Surrogate-model predictions

Task: estimate the estimated HSE06 result for a Ti substitutional on Zr adjacent to a Ni substitutional on Zr (Ti_{Zr}–Ni_{Zr}) in monoclinic zirconium oxide in P2_1/c, No. 14.
Answer: E_bind for (Ni_{Zr}–Ti_{Zr})× from Ni_{Zr}× + Ti_{Zr}× (positive if bound) 0.23 eV

Q: What does estimated HSE06 give for a Si substitutional on Hf adjacent to a Mo substitutional on Hf (Si_{Hf}–Mo_{Hf}) in monoclinic hafnium dioxide?
A: The E_bind for (Mo_{Hf}–Si_{Hf})′′ from Mo_{Hf}′ + Si_{Hf}′ (positive if bound) is 0 eV.

Task: estimate the surrogate HSE06 result for an Al substitutional on Si adjacent to an Al substitutional on C (Al_{Si}–Al_{C}) in 4H-carborundum in P6_3mc, No. 186.
Answer: E_bind for (Al_{C}–Al_{Si})′′ from Al_{C}′ + Al_{Si}′ (positive if bound) -0.89 eV

Q: What does ML-HSE06 give for Mg on Ge's site next to interstitial Cr in alpha-quartz GeO2 in P3121 (remark: shallow levels aren't counted)?
A: The (+/0) donor level above the valence band is 2 eV.

Q: What does ML-HSE06 give for an interstitial C atom adjacent to a Ge substitutional on In (C_{i}–Ge_{In}) in bixbyite indium sesquioxide in Ia-3, No. 206 (remark: shallow levels aren't counted)?
A: The (5+/3+) transition level above the valence band is 1.2 eV.

Q: What does estimated HSE06 give for an interstitial Cr atom adjacent to an interstitial Be atom (Cr_{i}–Be_{i}) in zincblende Si0.5Ge0.5 (compositionally ordered alloy)?
A: The E_bind for (Be_{i}–Cr_{i})• from Be_{i}× + Cr_{i}• (positive if bound) is 0.72 eV.

Task: estimate the estimated HSE06 result for an interstitial Fe atom adjacent to a Li substitutional on Al (Fe_{i}–Li_{Al}) in θ-aluminium oxide (remark: shallow levels aren't counted).
Answer: (2+/+) double donor level above the valence band 0.98 eV

Q: What does estimated HSE06 give for an interstitial vanadium atom adjacent to an interstitial H atom in α-beryllia (remark: shallow levels aren't counted)?
A: The (4+/3+) transition level above the valence band is 1.93 eV.

Q: What does ML-predicted HSE06 give for a Nb substitutional on Si adjacent to a N substitutional on O (Nb_{Si}–N_{O}) in zircon-type hafnium orthosilicate?
A: The E_bind for EF at the VBM (positive if bound) is -1.22 eV.

Task: estimate the ML-estimated HSE06 result for an interstitial vanadium atom adjacent to an Al substitutional on Si in quartz (silicon dioxide) in P3_221, No. 154.
Answer: E_bind for (Al_{Si}–vanadium_{i})× from Al_{Si}′ + vanadium_{i}• (positive if bound) 1.39 eV

Q: What does surrogate HSE06 give for Si on N's site next to interstitial N in wurtzite AlN in P63mc (remark: shallow levels aren't counted)?
A: The (4+/3+) transition level above the valence band is 1.03 eV.

Task: estimate the estimated HSE06 result for a Sc substitutional on Ga adjacent to a F substitutional on O (Sc_{Ga}–F_{O}) in monoclinic gallia.
Answer: E_bind for (F_{O}–Sc_{Ga})• from F_{O}• + Sc_{Ga}× (positive if bound) 0.08 eV

Task: estimate the surrogate HSE06 result for a Sc substitutional on Hf adjacent to a La substitutional on Zr (Sc_{Hf}–La_{Zr}) in ordered Hf0.5Zr0.5O2 in Pc, No. 7 (compositionally ordered alloy) (remark: shallow levels aren't counted).
Answer: (2+/+) double donor level above the valence band 0.46 eV

Q: What does ML-estimated HSE06 give for a Ge substitutional on Zn adjacent to a Cu substitutional on Zn (Ge_{Zn}–Cu_{Zn}) in wurtzite zinc(II) oxide (remark: shallow levels aren't counted)?
A: The (2+/+) double donor level above the valence band is 1.89 eV.

Q: What does ML-predicted HSE06 give for a N vacancy adjacent to a S substitutional on N (V_{N}–S_{N}) in wurtzite gallium(III) nitride (remark: shallow levels aren't counted)?
A: The (+/0) donor level above the valence band is 2.57 eV.

Task: estimate the estimated r²SCAN result for Ni migration by the vacancy mechanism in Ge in Fd-3m (diamond-cubic, on Ge's site, paired with a vacancy of Ge, charge +1).
Answer: migration barrier 0.81 eV

Q: What does ML-HSE06 give for vanadium (V, which isn't a vacancy) on Si's site next to interstitial Fe in diamond cubic Si in Fd-3m?
A: The E_bind for (vanadium_{Si}–Fe_{i})× from vanadium_{Si}× + Fe_{i}× (positive if bound) is 0.78 eV.

Task: estimate the ML-HSE06 result for S on O's site next to Zr on Y's site in cubic Y2O3 in Ia-3.
Answer: E_bind for neutral defects (positive if bound) 0.57 eV

Q: What does ML-HSE06 give for a Ti substitutional on Mo adjacent to a Be substitutional on Mo (Ti_{Mo}–Be_{Mo}) in 2H-molybdenum(IV) sulfide in P6_3/mmc, No. 194?
A: The E_bind for (Be_{Mo}–Ti_{Mo})′ from Be_{Mo}× + Ti_{Mo}′ (positive if bound) is 0.77 eV.

Task: estimate the ML-predicted HSE06 result for Cl on Se's site next to W on Zn's site in zinc-blende ZnSe in F-43m (remark: shallow levels aren't counted).
Answer: (+/0) donor level above the valence band 1.85 eV

Q: What does estimated r²SCAN give for diffusion of interstitial P in β-trisilicon tetranitride in P6_3/m, No. 176 (3+ charge state)?
A: The migration barrier is 0.85 eV.

Task: estimate the ML-estimated HSE06 result for Be on In's site next to Y on In's site in CuAu-I ordered InGaAs2 in P-4m2 (an ordered alloy).
Answer: E_bind for EF at the VBM (positive if bound) 0.08 eV